Surrogate-model predictions

surrogate r2SCAN+rVV10 gives a L10 NbIr(100)/hexagonal Tm(10-11) stack a work of separation of 4.37 J m⁻². surrogate r2SCAN+rVV10 predicts that a cubic TaIr3(111)/fcc Cu(100) stack has a work of separation of 4.03 J m⁻². surrogate r2SCAN+rVV10 gives an orthorhombic Pb3O4(100)/pyrochlore Gd2Ti2O7(110) stack a work of separation of 0.96 J m⁻². surrogate r2SCAN+rVV10 predicts that a bcc Ta(110)/β-BeO2H2(001) stack (remark: this method failed a lab check: work of separation) has a work of separation of 0.85 J m⁻². surrogate r2SCAN+rVV10 gives a monoclinic As2Se3(010)/cubic SnF3(110) stack a work of separation of 0.22 J m⁻². surrogate r2SCAN+rVV10 predicts that a tetragonal MgF2(110)/cubic ZnGa2O4(111) stack has a work of separation of 1.18 J m⁻². surrogate r2SCAN+rVV10 gives a tetragonal Ir3Si(001)/tetragonal SrMoO4(001) stack (remark: this method failed a lab check: work of separation) a work of separation of 1.19 J m⁻². surrogate r2SCAN+rVV10 predicts that a rhombohedral Ni3C(10-14)/cubic CuBr(110) stack (remark: this method failed a lab check: work of separation) has a work of separation of 1.62 J m⁻².